Estimates for ideal, clean interfaces

P6/mmm MgB2(10-11) on P42/mnm RuO2(100); ML-predicted r²SCAN+rVV10; interfacial work of separation: 4.24 J m-2
film of Pd(111) [Fm-3m] on Nb₂Se₉(010) [P-1]; ML-predicted r²SCAN+rVV10 (remark: this method failed a lab check: work of separation); interfacial work of separation: 1.83 J m-2